- Ag$_{0.5}$Na$_{0.5}$TaO$_{3}$/LaAlO$_{3}$ heterojunction, (001) orientation, at the in-plane lattice constant of LaGaO$_{3}$: an ML model of a dielectric-dependent hybrid + spin-orbit coupling (remark: this method failed a lab check) electron barrier from the first layer into the second 1.47 eV
- Sb5O7I [P21/c]: ML-DFT (r2SCAN) electronic permittivity by r2SCAN 5.06
- TaTi7Mn10O36 [P1]: ML-DFT (r2SCAN) estimated band gap 1.35 eV
- Y in Al at 700 K: ML-DFT (r2SCAN) free energy of segregation to grain boundaries -0.92 eV